Learned estimates of DFT results for known or invented materials (not first-principles results).

## P6₃/mmc Pt₂Si₃ (0001) on P6₃/mmc Al₅C₃N (0001)
ML-r²SCAN+rVV10 results
remark: this method failed a lab check
W_sep: 1.4 J m-2

## Bi₄MgCa₂ (space group P4̄m2)
ML-r²SCAN+rVV10 results
formation energy: -0.6 eV per atom

## LuGeTe₃(0001) surface (space group P3̄1c)
ML-r²SCAN+rVV10 results
surface energy γ: 0.1 J m-2

## melt-quenched amorphous aluminum titanium barium oxide (Al₀.₇₇Ti₀.₁₃Ba₀.₁O₁.₅₁₅)
ML-r2SCAN results
remark: a learned potential made the glass
low-frequency dielectric constant: 11

## melt-quenched amorphous Se-Ag-Ga (7 at.% Ag and 6 at.% Ga, balance Se)
ML-r²SCAN with HSE06's shift results
remark: a learned potential made the glass; this method failed a lab check
predicted Tauc gap: 1.0 eV

## Si₀.₁₅₆₂₅Ge₀.₇₈₁₂₅Sn₀.₀₆₂₅/Al₀.₅Ga₀.₅As₀.₉₃₇₅Sb₀.₀₆₂₅, pseudomorphic on GaAs(001)
ML-HSE06 + SOC results
remark: this method failed a lab check
valence band offset (Si₀.₁₅₆₂₅Ge₀.₇₈₁₂₅Sn₀.₀₆₂₅ relative to Al₀.₅Ga₀.₅As₀.₉₃₇₅Sb₀.₀₆₂₅): 0.7 eV

## cadmium(II) telluride (space group F4̄3m)
ML-r2SCAN results
mean κ_lat at 300 K with no phonon–isotope scattering (r2SCAN phonon BTE): 6 W m⁻¹ K⁻¹

## Al₀.₉₃₇₅In₀.₀₆₂₅Sb/Ga₀.₃₁₂₅Al₀.₆₈₇₅Sb, pseudomorphic on InAs(001)
ML-HSE06 + SOC results
remark: this method failed a lab check
conduction band offset (Al₀.₆₈₇₅Ga₀.₃₁₂₅Sb relative to In₀.₀₆₂₅Al₀.₉₃₇₅Sb): 0.0 eV

## melt-quenched amorphous S-Te-Ge-Ga-As (28 at.% Te, 22 at.% Ge, 11 at.% Ga and 6 at.% As, balance S)
ML-r²SCAN+D3 results
remark: a learned potential made the glass
predicted gap without tail states: 1.3 eV

## RhLaC(100) surface (space group P4₂/mmc)
ML-r2SCAN results
CH₃ adsorption energy (r2SCAN): 0.1 eV

## CuGa₂Lu₃O₉ (space group P4₁22)
ML-r2SCAN results
K0: 182 GPa

## Fm-3m NbC(100) on I-42d CuGaSe2(101)
ML-r²SCAN+rVV10 results
remark: this method failed a lab check
W_sep: 0.8 J m-2

## elemental antimony (space group R3̄m), isolated Bi impurity
ML-r²SCAN+rVV10 results
impurity solution energy relative to its pure element: 0.2 eV

## Ni(001) on La-ended La2SiO5(010) (X1 oxyorthosilicate structure)
ML-r²SCAN+rVV10 with HSE06 band edges results
n-SBH: 2.4 eV

## B2S (space group P-31m), B migration by the interstitial mechanism, path: the easiest
ML-r²SCAN on a learned potential's paths results
activation energy for migration: 0.7 eV

## Al₄PdPtSc₂ (space group Amm2)
ML-r2SCAN results
formation energy: -0.9 eV per atom